These calculated values have been blurred a little, so none is exact

Q: What does approximate HSE06 give for one Si atom in place of a host In atom and Si on the In sublattice side by side in CuAu-I ordered InGaAs2 (an ordered alloy)?
A: The neutral binding energy is -0.12 eV.

Q: What does approximate HSE06 give for the Te_Sb-V_Sb complex in zinc-blende GaSb (space group F-43m) (remark: Te_Sb–v_Sb(0) can rearrange into a lower defect; the host may rearrange around Te_Sb–v_Sb(0); Te_Sb–v_Sb can rearrange into a lower defect; v_Sb can rearrange into a lower defect)?
A: The binding energy (positive if they attract) (between neutral defects) is 0.89 eV.

Task: estimate the approximate HSE06 result for the V_S defect and substitutional N on the S site side by side in bulk 2H-MoS2.
Answer: energy lowering upon pairing, N_S(0) + v_S(0) + h⁺ → N_S–v_S(+1) 1.55 eV

Task: estimate the approximate HSE06 result for a nearest-neighbor pair of a Be_Si substitution and substitutional B on the C sublattice in 4H-SiC (remark: B_C–Be_Si can rearrange into a lower defect).
Answer: reaction energy gain for B_C(0) + Be_Si(-1) → B_C–Be_Si(-1) 1.85 eV

Task: estimate the approximate HSE06 result for N on S's site next to O on S's site in tungstenite (WS2) (space group P63/mmc).
Answer: Fermi-level-dependent binding energy at the conduction band's bottom 0.06 eV

Task: estimate the approximate HSE06 result for C replacing an O atom next to a H interstitial in HfZrO4 (space group Pc) (an ordered alloy) (remark: the host may rearrange around C_O–H_i(+7); C_O–H_i(+7) may not be converged; the host may rearrange around C_O(+6); C_O(+6) may not be converged).
Answer: pair binding energy at total charge +7 -0.29 eV

Q: What does approximate HSE06 give for aluminum in place of one tin atom paired with a tantalum atom occupying a tin site in rutile SnO2?
A: The fixed-charge binding energy (q = 0) is 0.49 eV.

Q: What does approximate HSE06 give for the nearest-neighbour pair of an extra H atom between lattice sites and substitutional Si on the Ga site in zinc-blende GaP (space group F-43m)?
A: The binding energy with the Fermi level at the valence band's top is -0.34 eV.

Q: What does approximate HSE06 give for the Ga_Zr-Y_Zr complex in monoclinic ZrO2?
A: The association energy for Ga_Zr(-1) + Y_Zr(-1) → Ga_Zr–Y_Zr(-2) is 0.25 eV.

Task: estimate the approximate HSE06 result for the nearest-neighbour pair of one As atom in place of a host Si atom and substitutional B on the Si site in SiGe, ordered as zinc blende (the real alloy is random) (remark: As_Si–B_Si(0) can rearrange into a lower defect; B_Si(-1) can rearrange into a lower defect).
Answer: binding energy when E_F lies at mid-gap 0.01 eV

Task: estimate the approximate HSE06 result for the 1NN complex of one P atom in place of a host Ge atom with substitutional C on the Ge site in germanium.
Answer: binding energy (positive if they attract) (Fermi level at mid-gap) -0.81 eV

Task: estimate the approximate HSE06 result for the 1NN complex of N substituting for O with the H_i defect in monoclinic HfO2 (remark: the host may rearrange around N_O–H_i(+6); N_O–H_i(+6) may not be converged; the host may rearrange around N_O(+6); N_O(+6) may not be converged).
Answer: binding energy at E_F = the host's own trapped hole's level -0.7 eV